formula	symmetry	functional	result
SrMnPH	P4/nmm	ML-r²SCAN	energy offset of the next same-spin conduction band 0.04 eV
Si10H5F3N4S	P-1	ML-r2SCAN+rVV10 shifted to the HSE06 gap	photon energy hν at the 1 per micron onset of direct absorption 2.99 eV
Hf₂As	Pnnm	ML-r²SCAN	elastic constant C33 245 GPa
CoPt3P8	R-3	ML-r²SCAN	density of states at the Fermi level 0.272 per eV per atom
Y₄RbGaO	Cmcm	ML-r²SCAN	width of the hyperbolic region 0.000 eV
SrCa2PbS4	P4/mmm	ML-r²SCAN	modulus of elasticity 90 GPa
Nb₄Al₃Co₁₈Pd₆Au	P3̄1m	ML-r²SCAN	width of the hyperbolic region 0.000 eV
BaAgCrS₃	P2₁/m	ML-r2SCAN+rVV10 shifted to the HSE06 gap	photon energy hν at the 10 per micron onset of direct absorption 2.51 eV
lithium niobate	Cmcm	ML-r2SCAN shifted to the HSE06 gap	refractive index for 589 nm light polarised parallel to the c-axis 2.32
SrCa2Zn2Fe	P4mm	ML-r²SCAN	longitudinal acoustic velocity 3.85 km/s
Ta5NbFe2	P-4m2	ML-r²SCAN	density of states at the Fermi level 0.64 per eV per atom
V4InZnC2	P2/m	ML-r²SCAN	interband imaginary permittivity ε″ at 5 eV 12.9
La4Hg2N	P21/m	ML-r2SCAN+rVV10	D(EF) 0.655 per eV per atom
Mg₂ZnAl	Cm	ML-r²SCAN	unscreened free-electron (Drude) plasma energy 8.33 eV
Nb₂Au₂La	Cmmm	ML-r²SCAN	interband imaginary permittivity ε″ at 0.75 eV 43.3
MgB12N2	Imma	ML-r²SCAN	optical birefringence 0.078